RbY0.2La0.8F4 (I41/a, No. 88) | ML-estimated total thermal conductivity | 0.022 W/(cm K)
TmScTe3 | ML-estimated total thermal conductivity | 0.0071 W/(cm K)
CsLi2I2.88Cl0.12 | ML-estimated total thermal conductivity | 0.0073 W/(cm K)
CrAs2 | ML-estimated total thermal conductivity | 0.029 W/(cm K)